# Predictions of a model fitted to DFT

formula	theory	remark	result
spinel nickel germanate	ML-PBEsol+U	without LO-TO splitting	maximum zone-center phonon frequency (no LO-TO splitting) 748 cm^-1
amorphous Ni50P26Al24 oxide	ML-DFT-r2SCAN	a learned potential made the glass	static k value 7.9